KNbO3–YInO3 heterointerface on K0.5Ag0.5NbO3(001)
functional: an ML model of a dielectric-dependent hybrid+SOC
remark: this method failed a lab check
CBO (YInO3 relative to KNbO3): 2.00 eV

Sr2FeAsO6 (P-4m2)
functional: ML-DFT-HSE06
estimated band gap: 3.15 eV

Ti10ZnGa2Ru2 (P4/mmm, tetragonal), (001) facet
functional: ML-DFT-r2SCAN
work function: 4.05 eV

La2InN3 (C2/c, monoclinic)
functional: ML-r2SCAN, without spin-orbit coupling, averaged at 300 K, over all directions
direction-averaged hole mass: 1.37 mₑ

a-Al2O3 covered by HfSi3
functional: ML-DFT-r2SCAN
remark: a learned potential made the glass
ideal work of separation with unrelaxed surfaces: 1.31 J/m2

Na2Pa4O11 (R-3c, rhombohedral), oxygen vacancy defect (v_O)
functional: ML-DFT-HSE06
remark: further charges may be stable
(+/0) CTL above the VBM: 4.06 eV

Ba2Sr2ScZn2Cu (P4/mmm, tetragonal), (111) facet
functional: an ML model of the study of adsorption in HSE06+D4 (starting from r2SCAN's structures)
HSE06+D4 adsorption energy of hydrogen: -0.81 eV

WMn2Zn (Fm-3m, cubic), neutral zinc vacancy defect (v_Zn), Zn-rich
functional: ML-DFT-r2SCAN
E_form: 1.83 eV